# Predictions of a model fitted to DFT for materials that may not exist (not calculations)

With ML-r2SCAN+rVV10, we obtain for tetragonal Sr$_2$MgAu$_3$Sb$_4$ (#115) a B$_0$ of 65 GPa.
Calculations on orthorhombic Cd$_4$BeTe$_5$ (#44) with ML-r²SCAN yield a B$_0$ of 42.7 GPa.
Calculations on $\mathrm{Vac_{W}}$ in rhombohedral Ho$_6$WN$_6$F$_6$ (#148) (under the most favorable growth conditions for the defect) with ML-r2SCAN with HSE06 band edges (remark: further charges may be stable) yield a formation energy with the Fermi level at midgap of 6.32 eV.
With ML-r2SCAN+rVV10 with HSE06 band edges, we obtain for the orthorhombic K$_2$PtS$_2$(011)/cubic CaF$_2$(111) heterojunction a VBM of K$_2$PtS$_2$ relative to CaF$_2$ of 5.61 eV.